Estimates from a network trained on simulations for known or invented materials

According to ML-r2SCAN with HSE06 band edges, P<sub>Ga</sub> in ordered Ga<sub>0.75</sub>In<sub>0.25</sub>P in P-43m (growth conditions most conducive to defect formation) (remark: further charges may be stable) has a formation energy with Fermi level at valence band top (charge -1) of 3.9 eV.
According to ML-r2SCAN with HSE06 band edges, Li<sub>Be</sub> in As<sub>4</sub>BeSi<sub>2</sub>Zn in I-4 (growth conditions most conducive to defect formation) (remark: further charges may be stable) has a formation energy with Fermi level at valence band top (charge -1) of 1.1 eV.
According to ML-r2SCAN with HSE06 band edges, F on Se's site in CuInZrSe3 in Cmcm (in the growth that favours it most) (remark: further charges may be stable) has a formation energy with Fermi level at valence band top (charge -1) of 2.5 eV.
According to ML-r2SCAN with HSE06 band edges, H<sub>i</sub> in Ag<sub>2</sub>S<sub>6</sub>Si<sub>2</sub>Zn in P2<sub>1</sub>/m (growth conditions most conducive to defect formation) (remark: further charges may be stable) has a formation energy with Fermi level at valence band top (charge -1) of 3.5 eV.
According to ML-r2SCAN with HSE06 band edges, Ni on Be's site in BaBe2Si2O7 in Pmn21 (in the growth that favours it most) (remark: further charges may be stable) has a formation energy with Fermi level at valence band top (charge -1) of 6.1 eV.
According to ML-r2SCAN with HSE06 band edges, Cr<sub>Sn</sub> in As<sub>4</sub>BeSn<sub>2</sub>Zn in I-4 (growth conditions most conducive to defect formation) (remark: further charges may be stable) has a formation energy with Fermi level at valence band top (charge -1) of 1.9 eV.
At the ML-r2SCAN+rVV10 with HSE06 band edges level, F<sub>Te</sub> in GaTe in P6<sub>3</sub>/mmc (growth conditions most conducive to defect formation) (remark: further charges may be stable) shows a formation energy with Fermi level at valence band top (charge -1) of 1.9 eV.
According to ML-r2SCAN+rVV10 with HSE06 band edges, Sr<sub>Ag</sub> in Ag<sub>2</sub>Al<sub>2</sub>SeTe<sub>3</sub> in C2 (growth conditions most conducive to defect formation) (remark: further charges may be stable) has a formation energy with Fermi level at valence band top (charge -1) of 4.8 eV.
According to ML-r2SCAN with HSE06 band edges, H<sub>i</sub> in As<sub>4</sub>Cu<sub>2</sub>Sr<sub>3</sub>Zn<sub>2</sub> in P-3m1 (growth conditions most conducive to defect formation) (remark: further charges may be stable) has a formation energy with Fermi level at valence band top (charge -1) of 1.1 eV.
According to ML-r2SCAN with HSE06 band edges, N<sub>S</sub> in tetragonal Al<sub>2</sub>S<sub>3</sub> (growth conditions most conducive to defect formation) (remark: further charges may be stable) has a formation energy with Fermi level at valence band top (charge -1) of 2.9 eV.
According to ML-r2SCAN+rVV10 with HSE06 band edges, F<sub>S</sub> in CaS<sub>3</sub> in P-42<sub>1</sub>m (growth conditions most conducive to defect formation) (remark: further charges may be stable) has a formation energy with Fermi level at valence band top (charge -1) of 2.5 eV.
At the ML-r2SCAN with HSE06 band edges level, interstitial V in FeVO4 in Cmcm (in the growth that favours it most) (remark: further charges may be stable) shows a formation energy with Fermi level at valence band top (charge -1) of 5.9 eV.
At the ML-r2SCAN+rVV10 with HSE06 band edges level, Zn<sub>Te</sub> in BaTe<sub>3</sub> in P-42<sub>1</sub>m (growth conditions most conducive to defect formation) (remark: further charges may be stable) shows a formation energy with Fermi level at valence band top (charge -1) of 2.6 eV.
According to ML-r2SCAN+rVV10 with HSE06 band edges, P<sub>i</sub> in Ga<sub>2</sub>GeMgP<sub>4</sub> in I-4 (growth conditions most conducive to defect formation) (remark: further charges may be stable) has a formation energy with Fermi level at valence band top (charge -1) of 4.1 eV.
At the ML-r2SCAN with HSE06 band edges level, N<sub>O</sub> in Bi<sub>6</sub>HfO<sub>16</sub>P<sub>2</sub> in C2 (growth conditions most conducive to defect formation) (remark: further charges may be stable) shows a formation energy with Fermi level at valence band top (charge -1) of 4.8 eV.
At the ML-r2SCAN with HSE06 band edges level, Hf<sub>O</sub> in CuGaO<sub>3</sub>SSr<sub>2</sub> in P4/nmm (growth conditions most conducive to defect formation) (remark: further charges may be stable) shows a formation energy with Fermi level at valence band top (charge -1) of 8.9 eV.
According to ML-r2SCAN with HSE06 band edges, F<sub>O</sub> in Ba<sub>2</sub>CaO<sub>3</sub> in C2/c (growth conditions most conducive to defect formation) (remark: further charges may be stable) has a formation energy with Fermi level at valence band top (charge -1) of 5.6 eV.
According to ML-r2SCAN+rVV10 with HSE06 band edges, N on S's site in GeS in Pnma (in the growth that favours it most) (remark: further charges may be stable) has a formation energy with Fermi level at valence band top (charge -1) of 2.5 eV.
According to ML-r2SCAN with HSE06 band edges, Sn<sub>O</sub> in GaNbO<sub>6</sub>Sr<sub>2</sub> in I4/m (growth conditions most conducive to defect formation) (remark: further charges may be stable) has a formation energy with Fermi level at valence band top (charge -1) of 9.0 eV.
According to ML-r2SCAN with HSE06 band edges, La<sub>Sr</sub> in O<sub>4</sub>SSr in Cmcm (growth conditions most conducive to defect formation) (remark: further charges may be stable) has a formation energy with Fermi level at valence band top (charge -1) of 7.4 eV.
At the ML-r2SCAN with HSE06 band edges level, O<sub>P</sub> in AsP<sub>3</sub>Si<sub>2</sub>Zn<sub>2</sub> in C2 (growth conditions most conducive to defect formation) (remark: further charges may be stable) shows a formation energy with Fermi level at valence band top (charge -1) of 3.9 eV.
At the ML-r2SCAN+rVV10 with HSE06 band edges level, Sn<sub>In</sub> in BiInS<sub>2</sub>Te in P2<sub>1</sub>/m (growth conditions most conducive to defect formation) (remark: further charges may be stable) shows a formation energy with Fermi level at valence band top (charge -1) of 1.6 eV.
At the ML-r2SCAN with HSE06 band edges level, H<sub>i</sub> in B<sub>2</sub>MgO<sub>6</sub>Sn in R-3 (growth conditions most conducive to defect formation) (remark: further charges may be stable) shows a formation energy with Fermi level at valence band top (charge -1) of 7.1 eV.
According to ML-r2SCAN with HSE06 band edges, Sn on Ga's site in GaAl3P4 in P-43m (in the growth that favours it most) (remark: further charges may be stable) has a formation energy with Fermi level at valence band top (charge -1) of 3.9 eV.
According to ML-r2SCAN with HSE06 band edges, O<sub>i</sub> in GaLaO<sub>6</sub>W in R3 (growth conditions most conducive to defect formation) (remark: further charges may be stable) has a formation energy with Fermi level at valence band top (charge -1) of 5.1 eV.
According to ML-r2SCAN with HSE06 band edges, Zn<sub>Si</sub> in K<sub>6</sub>O<sub>7</sub>Si<sub>2</sub> in P2<sub>1</sub>/c (growth conditions most conducive to defect formation) (remark: further charges may be stable) has a formation energy with Fermi level at valence band top (charge -1) of 3.7 eV.
At the ML-r2SCAN+rVV10 with HSE06 band edges level, V<sub>Se</sub> in AgGa<sub>2</sub>PSe<sub>2</sub> in I-4m2 (growth conditions most conducive to defect formation) (remark: further charges may be stable) shows a formation energy with Fermi level at valence band top (charge -1) of 2.4 eV.
At the ML-r2SCAN+rVV10 with HSE06 band edges level, Pb on Bi's site in Ba2BiInS5 in Cmc21 (in the growth that favours it most) (remark: further charges may be stable) shows a formation energy with Fermi level at valence band top (charge -1) of 1.1 eV.
According to ML-r2SCAN with HSE06 band edges, Cl on O's site in CaMgO2 in Cmc21 (in the growth that favours it most) (remark: further charges may be stable) has a formation energy with Fermi level at valence band top (charge -1) of 7.9 eV.
At the ML-r2SCAN with HSE06 band edges level, Al on Si's site in Ti3SiO8 in C222 (in the growth that favours it most) (remark: further charges may be stable) shows a formation energy with Fermi level at valence band top (charge -1) of 2.4 eV.
At the ML-r2SCAN with HSE06 band edges level, H<sub>i</sub> in Co<sub>2</sub>Ge<sub>3</sub>Te<sub>3</sub> in R-3 (growth conditions most conducive to defect formation) (remark: further charges may be stable) shows a formation energy with Fermi level at valence band top (charge -1) of 2.0 eV.
At the ML-r2SCAN with HSE06 band edges level, O<sub>Sb</sub> in Cu<sub>3</sub>Sb<sub>4</sub>Y<sub>3</sub> in I-43d (growth conditions most conducive to defect formation) (remark: further charges may be stable) shows a formation energy with Fermi level at valence band top (charge -1) of 4.5 eV.